A fitted model's guesses for materials that may not exist

- Al(Zr) alloy at 400 K: ML-r2SCAN GB segregation free energy -0.5 eV
- Pt(Au) alloy at 850 K: ML-r2SCAN GB segregation free energy -0.1 eV
- Cu(Tc) alloy at 750 K: ML-r2SCAN GB segregation free energy -0.3 eV
- H in Ni at 800 K: ML-r2SCAN GB segregation free energy -0.3 eV
- Cu(Mn) alloy at 500 K: ML-r2SCAN GB segregation free energy -0.2 eV
- Ni(Br) alloy at 400 K: ML-r2SCAN GB segregation free energy -1.3 eV
- Al(Ba) alloy at 850 K: ML-r2SCAN GB segregation free energy -2.2 eV
- Cu(N) alloy at 400 K: ML-r2SCAN GB segregation free energy -0.7 eV
- Pt(Mn) alloy at 650 K: ML-r2SCAN GB segregation free energy 0.1 eV
- Tl in Ni at 650 K: ML-r2SCAN GB segregation free energy -1.0 eV
- Cu(Tl) alloy at 900 K: ML-r2SCAN GB segregation free energy -0.7 eV
- Zr in Al at 900 K: ML-r2SCAN GB segregation free energy -0.4 eV